Values estimated by a neural network (not first-principles results)

Crystal & Symmetry & System & Functional & Remark & Result \\
\hline
AgAlCaF6 & No. 149 & - & ML-r2SCAN & - & static εr 6.18 \\
K3HS2O8 & R3m & - & ML-r2SCAN & - & effective mass of holes 11.3 m₀ \\
t-ZrO2(001)/BeO(10-10) & - & - & ML-r²SCAN+rVV10 with HSE06 band edges & - & ΔEv (ZrO2 relative to BeO) -0.38 eV \\
Sc2WRuC3 & Cm & - & ML-r2SCAN & - & bulk elastic modulus 192 GPa \\
a-Nb23Te23S54 & - & - & ML-r²SCAN+rVV10 & a learned potential made the glass & energy of formation ΔEf -0.53 eV/atom \\
In0.0625Ga0.9375As/InAs0.875P0.125 on InP(001) & - & - & ML-HSE06 + SOC & this method failed a lab check & ΔEv (In0.0625Ga0.9375As relative to InAs0.875P0.125) 0.07 eV \\
interface of Ag0.5K0.5SbO3 with KTaO3, strained to La0.5Bi0.5ScO3 (001) & - & - & an ML model of a dielectric-dependent hybrid + SOC & this method failed a lab check & ΔEc (KTaO3 relative to K0.5Ag0.5SbO3) 2.05 eV \\
FMnNaO & No. 156 & - & ML-r²SCAN+U & - & bulk elastic modulus 62 GPa \\
P(010)/IrSb3(110) & - & - & ML-r²SCAN+rVV10 with HSE06 band edges & - & ΔEv (P relative to IrSb3) -0.10 eV \\
FGdS (001) surface & No. 129 & from the bulk band edges & ML-r2SCAN & - & VBM depth below vacuum 6.78 eV \\
amorphous Ge30Ga3Te67 & - & - & ML-HSE06 & a learned potential made the glass & predicted bandgap without tail states 1.22 eV \\
amorphous 64.9HfO2·30.4ZrO2·4.7Ta2O5 & - & - & ML-r²SCAN+rVV10 & a learned potential made the glass & modulus of elasticity in tension 143 GPa \\